Estimates, from a fitted model

Columns: ML-estimated bandgap [eV]; ML-estimated elastic modulus [GPa]; ML-estimated enthalpy of formation [eV/atom]; ML-estimated Debye temperature Θ_D [K]
Cs3Ga2PO11: 4.7 35.2 -1.61 230
SrTi0.98Sc0.02O3: 3.2 269 -3.47 520
Na2Sr0.01Mg0.99Ge2Se6 (Cc): 2.4 30.6 -0.84 190
Tl1.4Cs0.6TeI6: 1.5 16.8 -0.51 99
La2Rh2ClO9: 2.1 101 -1.97 340
Cs2In3AgSe6: 1.8 29.2 -0.87 150
Ag0.3Pb0.7Se: 0.33 47.6 -0.39 150
Rb2ZrI6: 2.2 15.6 -1.41 110
Ti0.97Al0.03H8N2F5: 4.9 35.3 -1.55 400
AlIn2O2BrCl4: 3.7 28.4 -1.75 190
PZn3AgS6: 2.9 66 -0.66 290
Pb0.98Sr0.02BiO2Br: 2.5 56 -1.28 180
As2Te1.5C1.5O11: 4.4 61 -1.28 320
LiEuInS3: 2.2 62 -1.55 260
Er0.995Ce0.005VO4: 3.8 143 -3.19 420
Rb1.97Ag0.03S: 2.6 20.1 -1.23 160
Rb7Pb3Ir2Cl21: 1.7 18.9 -1.53 140
LiZnN0.7P0.3: 1.8 197 -0.54 590
In8S7.73Te7.27: 1.3 41.0 -0.48 190
SnH2 (C2/m): 3.4 22.3 0.20 190
Cs2Si0.2Ge0.8S3: 3.2 18.0 -1.22 150
LuTe2Cu: 0.9 62 -0.95 190
SnZr0.89Ti0.11Te3: 0.25 45.1 -0.72 170
Ba3Sn0.6Bi2.4Se8: 0.74 50 -1.19 180